Rough figures, taken from calculations and perturbed at random

compound	space group	case	functional	remark	result
wurtzite GaN	P63mc	Zn_Ga-V_Ga pair	approximate HSE06	Zn_Ga–v_Ga(-4) may not be converged; Zn_Ga–v_Ga can rearrange into a lower defect	transition level above valence band (-3/-4) 2.8 eV
4H-SiC	-	Ga substituting for Si next to Ga at a site normally held by Si	approximate HSE06	-	0/-1 charge-state transition energy above the VBM 0.41 eV
bixbyite In2O3	Ia-3	N at a site normally held by O directly beside one H atom in an interstitial position	approximate HSE06	-	E(+3/0) − E_VBM 1.34 eV
alpha-Al2O3	R-3c	C on O's site next to La on Al's site	approximate HSE06	C_O–La_Al(-2) has rearranged away from the named sites	position of the -1/-2 level above the VBM 5.27 eV
silicon	-	extra C atom between lattice sites immediately neighbouring one Sb atom in place of a host Si atom	approximate HSE06	-	0/-1 level, VBM-referenced 0.81 eV
monoclinic HfO2	-	Nb on Hf's site next to S on O's site	approximate HSE06	a level of Nb_Hf–S_O may be missing	0/-1 charge-state transition energy above the VBM 4.28 eV
C	Fd-3m	Al_C substitution next to P at a C site	approximate HSE06	-	+1/0 level, VBM-referenced 0.89 eV
bulk 2H-MoS2	-	Se_S substitutional defect adjacent to C occupying one S site	approximate HSE06	C_S–Se_S(-1) has its parts in two layers	transition level above valence band (0/-1) 0.85 eV
β-Si3N4	-	nearest-neighbour pair of the N vacancy and one O atom in place of a host N atom	approximate HSE06	the host may rearrange around O_N–v_N(-3); the host may rearrange around O_N–v_N(-4); O_N–v_N(-4) may not be converged	position of the -3/-4 level above the VBM 4.83 eV
low quartz (SiO2)	-	complex of an As_Si substitution and a vacant Si site	approximate HSE06	As_Si–v_Si(-3) may not be converged; As_Si–v_Si(-5) can rearrange into a lower defect; the host may rearrange around As_Si–v_Si(-5); As_Si–v_Si(-5) may not be converged	position of the -3/-5 level above the VBM 6.71 eV
monoclinic ZrO2	-	La_Zr substitutional defect adjacent to Mg at a site normally held by Zr	approximate HSE06	the host may rearrange around La_Zr–Mg_Zr(-1)	location of ε(-1/-3) above the valence band edge 1.49 eV
HfSiO4	I41/amd	B atom occupying a Si site next to a Ti_Hf substitution	approximate HSE06	-	(-2/-3) level measured from the valence band maximum 6.26 eV
zircon-type ZrSiO4	-	N on O's site	approximate HSE06	N_O(+5) can rearrange into a lower defect; N_O(+5) may not be converged; the host may rearrange around N_O(+4); the host may rearrange around N_O(+5)	ε(+5/+4) above the valence band maximum 0.68 eV
cubic Y2O3	Ia-3	Hf on Y's site next to Hf on Y's site	approximate HSE06	-	0/-1 level relative to the VBM 6.19 eV
h-BN	P63/mmc	Mg_B substitutional defect and one C atom in place of a host N atom on neighbouring sites	approximate HSE06	C_N–Mg_B(-1) has rearranged away from the named sites	(0/-1) level measured from the valence band maximum 1.79 eV
wurtzite AlN	-	Ga on Al's site next to a vacancy of N	approximate HSE06	-	+3/+2 thermodynamic level (from VBM) 1.03 eV
β-Ga2O3	C2/m	complex of interstitial O and interstitial O	approximate HSE06	-	+2/0 thermodynamic level (from VBM) 1.24 eV
Hf0.5Zr0.5O2 in hafnia's polar orthorhombic form, with Hf and Zr in alternate (001) planes	-	nearest-neighbor pair of W substituting for Hf and Sr replacing a Hf atom	approximate HSE06	some electrons of Sr_Hf–W_Hf(-5) may be the host's own; Sr_Hf–W_Hf(-5) may not be converged	(-3/-5) level measured from the valence band maximum 4.79 eV
alpha-Ge	-	As_Ge-S_Ge pair	approximate HSE06	at or just beyond a band edge in HSE06	transition level for +1/-1 relative to the VBM 0.25 eV
crystalline InGaZnO4, with Ga and Zn ordered in rows	-	O vacancy paired with a Zn vacancy	approximate HSE06	-	transition level above valence band (+1/0) 0.95 eV
rhombohedral perovskite LaAlO3	-	Mg in place of one Al atom paired with a N atom occupying an O site	approximate HSE06	-	transition level above valence band (+4/+3) -0.16 eV
hexagonal La2O3	P-3m1	yttrium substituting for lanthanum beside a hafnium atom occupying a lanthanum site	approximate HSE06	-	0/-1 level relative to the VBM 4.74 eV
rutile TiO2	P42/mnm	Al occupying one Ti site adjacent to an interstitial H atom	approximate HSE06	sensitive to the host's soft mode	0/-1 ionization level above the VBM 2.63 eV
zinc-blende GaAs	-	Ga on As's site	approximate HSE06	-	transition level above valence band (-1/-2) 0.91 eV